Surrogate-model predictions

HfSiO4 (I41/amd), Ga on Si's site next to K on Hf's site by surrogate hybrid DFT (HSE06) (remark: shallow levels aren't counted) -> (-/2-) level relative to the valence band maximum 1.34 eV